Surrogate-model predictions

{"compound": "monoclinic HfO2", "system": "vanadium interstitial migration, charge state 0", "method": "ML-estimated r2SCAN", "migration barrier [eV]": 2.59}
{"compound": "alpha-quartz SiO2", "system": "Hf incorporated on the Si sublattice complexed with Sb incorporated on the Si sublattice", "method": "ML-estimated HSE06", "remark": "shallow levels aren't counted", "(1-/1+) defect level above the top of the valence band [eV]": 4.53}
{"compound": "monoclinic ordered Hf0.5Zr0.5O2", "space_group": "Pc", "system": "Ba incorporated on the Hf sublattice complexed with C incorporated on the O sublattice, ordered arrangement of the alloy atoms", "method": "ML-predicted HSE06", "remark": "shallow levels aren't counted", "(0/2+) defect level above the top of the valence band [eV]": 3.23}
{"compound": "sapphire (Al2O3)", "system": "S incorporated on the O sublattice complexed with Zr incorporated on the Al sublattice", "method": "surrogate HSE06", "remark": "shallow levels aren't counted", "acceptor ionization energy (1-/0) [eV]": 7.09}
{"compound": "4H-SiC", "space_group": "P63mc", "system": "Pd incorporated on the C sublattice complexed with Te incorporated on the C sublattice", "method": "ML-HSE06", "E_bind (isolated defects minus complex) for (Pd(C)–Te(C))^1- formed from Pd(C)^1- + Te(C)^0 [eV]": 0.96}